ML-r²SCAN predicts that NaHoTe2 (R-3m) has an ε$_{0}$ − ε$_{∞}$ of 7.2. ML-r2SCAN+U and HSE06 gives AgNiCrF6 (P-43m, No. 215) an ε$_{0}$ − ε$_{∞}$ of 3.00. ML-r2SCAN and HSE06 gives Ca2Pd3O8 (C2/m) an ε$_{0}$ − ε$_{∞}$ of 4.40. ML-r²SCAN predicts that Pr$_{3}$SiO$_{2}$N$_{3}$ (#70) has an ε$_{0}$ − ε$_{∞}$ of 31.3. ML-r²SCAN predicts that SrCaAl$_{4}$O$_{8}$ (#44) has an ε$_{0}$ − ε$_{∞}$ of 7.4. ML-r²SCAN predicts that Y$_{2}$MoO$_{6}$ (#121) has an ε$_{0}$ − ε$_{∞}$ of 8.8. ML-r²SCAN predicts that Ca$_{3}$MoO$_{5}$ (#1) has an ε$_{0}$ − ε$_{∞}$ of 11.5. ML-r2SCAN and r2SCAN+rVV10 predicts that HgAl$_{2}$Se$_{4}$ (#88) has an ε$_{0}$ − ε$_{∞}$ of 4.8. ML-r2SCAN+U and HSE06 gives Ca$_{7}$TiV$_{4}$Ni$_{28}$O$_{40}$ (#38) an ε$_{0}$ − ε$_{∞}$ of 7.5. ML-r2SCAN and r2SCAN+rVV10 gives MoO2Cl2 (Cc) an ε$_{0}$ − ε$_{∞}$ of 2.22. ML-r²SCAN predicts that K$_{2}$ZrSi$_{2}$O$_{7}$ (#15) has an ε$_{0}$ − ε$_{∞}$ of 7.0. ML-r2SCAN+U and HSE06 predicts that Cs2CrO3 (Cmce) has an ε$_{0}$ − ε$_{∞}$ of 5.9. ML-r2SCAN and r2SCAN+rVV10 predicts that Li3YAc2Se6 (C2/m) has an ε$_{0}$ − ε$_{∞}$ of 13.2. ML-r2SCAN+rVV10 and HSE06 predicts that ZnV$_{2}$F$_{12}$ (#2) has an ε$_{0}$ − ε$_{∞}$ of 3.46. ML-r2SCAN and r2SCAN+rVV10 gives SiTeSe$_{4}$ (#160) an ε$_{0}$ − ε$_{∞}$ of 24.2. ML-r²SCAN gives scheelite-type TbVO$_{4}$ an ε$_{0}$ − ε$_{∞}$ of 10.5. ML-r2SCAN+U and HSE06 predicts that LiCaFe$_{2}$Co$_{3}$F$_{14}$ (#2) has an ε$_{0}$ − ε$_{∞}$ of 5.2. ML-r2SCAN and r2SCAN+rVV10 predicts that K$_{3}$TaS$_{4}$ (#62) has an ε$_{0}$ − ε$_{∞}$ of 3.74. ML-PBEsol+U gives CaCuO2 (Cmcm) an ε$_{0}$ − ε$_{∞}$ of 8.1. ML-r²SCAN gives Li$_{3}$Mn(CO$_{3}$)$_{3}$ (#40) an ε$_{0}$ − ε$_{∞}$ of 3.78. ML-r²SCAN gives GdB5O9 (P31m) an ε$_{0}$ − ε$_{∞}$ of 5.1. ML-r²SCAN gives SrO$_{2}$ (#62) an ε$_{0}$ − ε$_{∞}$ of 7.4. ML-r²SCAN predicts that CaCdSi$_{2}$P$_{4}$ (#82) has an ε$_{0}$ − ε$_{∞}$ of 5.2. ML-r2SCAN+U and HSE06 predicts that La$_{4}$ZnTi$_{3}$O$_{12}$ (#2) has an ε$_{0}$ − ε$_{∞}$ of 31.0. ML-r²SCAN gives CaAgVO$_{4}$ (#62) an ε$_{0}$ − ε$_{∞}$ of 7.5. ML-r2SCAN and r2SCAN+rVV10 gives Ba$_{4}$BeAl$_{4}$ZnAs$_{8}$ (#1) an ε$_{0}$ − ε$_{∞}$ of 8.0. ML-r2SCAN+U and HSE06 predicts that CdMn$_{2}$Cl$_{6}$ (#162) has an ε$_{0}$ − ε$_{∞}$ of 4.02. ML-r²SCAN gives RaO$_{2}$ (#139) an ε$_{0}$ − ε$_{∞}$ of 12.7. ML-r²SCAN predicts that Y$_{3}$UO$_{6}$(LaO$_{3}$) (#173) has an ε$_{0}$ − ε$_{∞}$ of 14.9. ML-r²SCAN gives Ba$_{3}$CaGeN$_{4}$ (#52) an ε$_{0}$ − ε$_{∞}$ of 17.7. ML-r²SCAN predicts that InF$_{3}$ (#62) has an ε$_{0}$ − ε$_{∞}$ of 4.44. ML-r2SCAN and PBEsol+U predicts that CeScS$_{3}$ (#62) has an ε$_{0}$ − ε$_{∞}$ of 15.9.